Within ML-r2SCAN+rVV10, Bi(0001) on TiSi-ended Ti5Si3(0001) (Mn5Si3 structure) (remark: this method failed a lab check) is found to have a work of separation of 1.28 J/m². Within ML-r2SCAN+rVV10, K(110) bonded to Zr-terminated ZrB2(0001) (remark: this method failed a lab check) is found to have a work of separation of 1.01 J/m².